ML estimates for known or invented materials (not calculations)

Ge1 S4 Sn1 in Cmmm, #65 / ML-r²SCAN / ε$_{∞}$: 7.66
crystalline NbZrN$_{2}$/ZrO$_{2}$ / ML-r²SCAN (remark: a learned potential made the glass; this method failed a lab check) / EWF: 3.52 eV
Sc$_{2}$Si$_{2}$O$_{7}$(110)–Hf(0001) interface / ML-r²SCAN+rVV10 with HSE06 band edges / n-type Schottky barrier: 1.34 eV
Zn2SnO4 in P4122, N on O's site / ML-r²SCAN with HSE06 band edges (remark: further charges may be stable) / (0/−) level relative to the valence band maximum: 1.92 eV